Estimated by a model fitted to DFT

We ran estimated r²SCAN+rVV10 on I4/mmm Y2BiO2(103) on P4/nmm TaMoN(001) and found that its work of separation is 1.37 J/m2. We ran estimated r²SCAN+rVV10 on hexagonal BaAg<sub>5</sub>(0001) on top of cubic lithium fluoride (100) (remark: this method failed a lab check: work of separation) and found that its work of separation is 0.45 J/m2. We ran estimated r²SCAN+rVV10 on cubic LaMg<sub>3</sub>(111) on top of orthorhombic dicalcium stannide (100) (remark: this method failed a lab check: work of separation) and found that its work of separation is 1.57 J/m2. We ran estimated r²SCAN+rVV10 on tetragonal dizirconium silicide (101) on top of titanium disilicide (010) [Cmcm] and found that its work of separation is 3.34 J/m2. When orthorhombic magnesium silicon nitride (010) on top of orthorhombic gadolinium aluminate (100) is calculated with estimated r²SCAN+rVV10, the work of separation is 2.12 J/m2. We ran estimated r²SCAN+rVV10 on P-43m Cu3VS4(100) on Fm-3m NaCl(100) and found that its work of separation is 0.56 J/m2. We ran estimated r²SCAN+rVV10 on cubic LiZn(100) on top of tetragonal Zr<sub>2</sub>Ni(101) and found that its work of separation is 2.24 J/m2. We ran estimated r²SCAN+rVV10 on trigonal silver subfluoride (10-10) on top of hexagonal Zr<sub>3</sub>Al<sub>3</sub>C<sub>5</sub>(0001) and found that its work of separation is 3.29 J/m2. When rhombohedral Mo<sub>3</sub>Te<sub>4</sub>(01-12) on top of cubic lithium zinc nitride (100) is calculated with estimated r²SCAN+rVV10 (remark: this method failed a lab check: work of separation), the work of separation is 0.66 J/m2. We ran estimated r²SCAN+rVV10 on Fm-3m Cs2PtCl6(100) on R-3m RbSmS2(0001) and found that its work of separation is 0.49 J/m2. We ran estimated r²SCAN+rVV10 on cubic TiRe(110) on top of tetragonal Ta<sub>3</sub>B<sub>2</sub>(100) and found that its work of separation is 5.38 J/m2. When monoclinic tantalum trisulfide (10-1) on top of hexagonal zirconium monotelluride (10-11) is calculated with estimated r²SCAN+rVV10, the work of separation is 1.43 J/m2.